Values estimated by a neural network for possibly hypothetical materials (not calculations):

Rh alloyed with S (T = 900 K) | ML-r2SCAN | Gibbs free energy of grain boundary segregation -1.52 eV
Te in Pt at 450 K | ML-r2SCAN | Gibbs free energy of grain boundary segregation -0.80 eV
Cu alloyed with Ga (T = 550 K) | ML-r2SCAN | Gibbs free energy of grain boundary segregation -0.23 eV
W alloyed with Sb (T = 550 K) | ML-r2SCAN | Gibbs free energy of grain boundary segregation -1.84 eV
Rh alloyed with I (T = 800 K) | ML-r2SCAN | Gibbs free energy of grain boundary segregation -1.29 eV
W alloyed with Sn (T = 700 K) | ML-r2SCAN | Gibbs free energy of grain boundary segregation -1.54 eV
Al alloyed with Pt (T = 900 K) | ML-r2SCAN | Gibbs free energy of grain boundary segregation -0.55 eV
Ni alloyed with Si (T = 700 K) | ML-r2SCAN | Gibbs free energy of grain boundary segregation -0.39 eV
Pt alloyed with K (T = 700 K) | ML-r2SCAN | Gibbs free energy of grain boundary segregation -1.28 eV
Ti alloyed with Pt (T = 600 K) | ML-r2SCAN | Gibbs free energy of grain boundary segregation -0.42 eV
Ni alloyed with Ir (T = 500 K) | ML-r2SCAN | Gibbs free energy of grain boundary segregation -0.21 eV
K in Ti at 600 K | ML-r2SCAN | Gibbs free energy of grain boundary segregation -0.52 eV
Al alloyed with Zn (T = 750 K) | ML-r2SCAN | Gibbs free energy of grain boundary segregation -0.16 eV
zirconium in hexagonal close-packed cobalt at 750 K | ML-r2SCAN | Gibbs free energy of grain boundary segregation -0.89 eV
Al alloyed with Br (T = 800 K) | ML-r2SCAN | Gibbs free energy of grain boundary segregation -1.60 eV
Al alloyed with Fe (T = 450 K) | ML-r2SCAN | Gibbs free energy of grain boundary segregation -0.36 eV
Br in Au at 550 K | ML-r2SCAN | Gibbs free energy of grain boundary segregation -0.57 eV
W alloyed with Sc (T = 500 K) | ML-r2SCAN | Gibbs free energy of grain boundary segregation -0.77 eV
Ir alloyed with Ca (T = 850 K) | ML-r2SCAN | Gibbs free energy of grain boundary segregation -1.47 eV
Al alloyed with O (T = 700 K) | ML-r2SCAN | Gibbs free energy of grain boundary segregation -0.31 eV
Co alloyed with Sr (T = 750 K) | ML-r2SCAN | Gibbs free energy of grain boundary segregation -1.98 eV
Rh alloyed with Y (T = 600 K) | ML-r2SCAN | Gibbs free energy of grain boundary segregation -1.20 eV
Sn in Ta at 600 K | ML-r2SCAN | Gibbs free energy of grain boundary segregation -0.44 eV
Mo alloyed with Ir (T = 600 K) | ML-r2SCAN | Gibbs free energy of grain boundary segregation -1.28 eV